Predictions of a model fitted to DFT for known or invented materials.

According to ML-r²SCAN, Ra₅Ta₄O₁₅ (space group P3̄m1) has a net magnetic moment of 0.000 μB/atom.
According to ML-r²SCAN+U, MgNiFe₂O₆ (space group P3̄m1) has a net magnetic moment of 0.001 μB/atom.
According to ML-r²SCAN, Cu₃SeS₂ (space group Cmcm) has a lowest plasma frequency of 1.18 eV.
According to ML-r²SCAN, SrZnIn₅ (space group P4/mmm) has an interband ε2 (5 eV) of 2.90.
At the ML-r²SCAN level, Sr₂MgZn₂ (space group C2/c) shows a Young's modulus of 31.2 GPa.
According to ML-r²SCAN+U+rVV10, ZrSeO (space group I4mm) has an elastic constant (C13) of 41 GPa.
At the ML-r²SCAN level, La2Ni3PtHf4 (space group P-4m2) shows an interband ε2 (1 eV) of 35.1.
At the ML-r²SCAN+rVV10 level, ordered KBr₀.₆₂₅Cl₀.₃₇₅ (space group Fmm2) shows a distance to the next conduction band of 1.07 eV.
According to ML-GGA-PBEsol, Np₂SiS (space group P6₃/mmc) has a density of 9.8 g/cm³.
According to ML-r²SCAN, Y24FeSi7 (space group Pm) has a resistivity times mean free path of 66 ×10⁻¹⁶ Ω m².
At the ML-HSE06, on the structure from r²SCAN, of the electrons alone, at long wavelengths level, NaO₃ (space group Imm2) shows a birefringence of 0.345.
At the ML-r²SCAN+rVV10 level, Al₇Cu₁₅Si₇Sb₂₈S₂ (space group Pmmm) shows a volume of 24.2 Å³/atom.
According to ML-r²SCAN+U, CaTi₂O₅ (space group Pmmn) (calculated at 300 K) has a tunnelling percent of conductivity of 8.0.
At the ML-r²SCAN level, ZnZrCaPt (space group F4̄3m) shows an elastic constant (C12) of 81 GPa.
At the ML-r²SCAN+rVV10 shifted to the HSE06 gap level, Ag₂SiTe₃ (space group Cc) shows a predicted onset above band gap of 0.120 eV.
At the ML-r²SCAN shifted to the HSE06 gap+SOC level, K2MgI3Br (space group Immm) shows a direct absorption at 589 nm of 0.0 per μm.